# Learned estimates of DFT results for materials that may not exist

ML-r²SCAN and r²SCAN+rVV10 run on Mg8Bi2Te5 in I-4m2 finished: static k value = 9.8
ML-HSE06 + SOC run on interface of Si1−xGex (x = 0.40625) with Ge grown on AlSb(001) (remark: this method failed a lab check) finished: band offset CBM(Ge) − CBM(Si0.59375Ge0.40625) = 0.12 eV
ML-r²SCAN run on Mo solute in Pd at 850 K finished: Gibbs free energy of grain boundary segregation = -0.16 eV
ML-r²SCAN+rVV10 with HSE06 band edges run on GaBeSiP3 in C2, missing Si atom (V_Si), at the defect's most favorable μ limit (remark: further charges may be stable) finished: energy of defect formation with the Fermi level at the gap centre = 2.55 eV
ML-HSE06 + SOC run on interface of Si1−xGex (x = 0.40625) with MgSe grown on ZnTe(001) (remark: this method failed a lab check) finished: band offset VBM(Si0.59375Ge0.40625) − VBM(MgSe) = 2.03 eV
ML-r²SCAN run on SnTa3Si2 in R3m finished: incompressibility = 169 GPa
an ML model of the study of adsorption in HSE06 (starting from r²SCAN's structures) run on TaNbSi4 in P6222, (10-13) surface finished: H adsorption energy (HSE06) = -0.44 eV
ML-HSE06 + SOC run on interface of In0.25Al0.125Ga0.625As with GaAs1−xPx (x = 0.5) grown on GaAs(001) (remark: this method failed a lab check) finished: band offset CBM(GaAs0.5P0.5) − CBM(In0.25Al0.125Ga0.625As) = 0.38 eV
ML-r²SCAN+rVV10 with HSE06 band edges run on hexagonal WS2 (0001)/trigonal BaMg2P2 (0001) heterojunction finished: band offset VBM(WS2) − VBM(BaMg2P2) = -0.74 eV
ML-r²SCAN run on Co5Fe4Ge in P4/mmm finished: unscreened plasma frequency = 5.12 eV
ML-r²SCAN+rVV10 with HSE06 band edges run on CuPd (110)–rock salt-structured LiF (001) interface finished: Schottky barrier height for electrons = 6.39 eV
ML-r²SCAN+rVV10 run on ε-GaSe (0001) with a sulvanite-type Cu3VSe4 (110) overlayer (remark: this method failed a lab check) finished: work of separation per unit area = 0.38 J m-2
ML-r²SCAN+rVV10 run on Cu3Au (111)–V-terminated aluminium diboride-structured VB2 (0001) interface (remark: this method failed a lab check) finished: interface separation energy = 4.12 J m-2
ML-PBEsol run on Zn6Ni9Si10 in P4/mmm finished: shear modulus μ = 58 GPa
ML-r²SCAN run on RuMn2Ge3 in Pnma, (011) surface finished: work function Φ = 4.49 eV
ML-r²SCAN, quasi-harmonic to first order run on Be2SnO4 in R-3 finished: r2SCAN-calculated average linear thermal expansivity at T = 300 K = 2.7 ppm/°C